At the ML-r2SCAN+rVV10 shifted to the HSE06 gap level, C12H16FeN6O2S2 [P-1, #2] shows a photon energy at which the direct absorption coefficient reaches 1 μm⁻¹ of 2.59 eV.